Rough figures, taken from calculations and perturbed at random

## monoclinic HfO2 in P21/c, interstitial F next to interstitial H
approximate HSE06 hybrid DFT results
remark: F_i–H_i can rearrange into a lower defect; the host may rearrange around F_i(0); F_i can rearrange into a lower defect
E_bind for F_i^{×} + H_i^{•} → (F_i–H_i)^{•} (energy released on pairing): -0.03 eV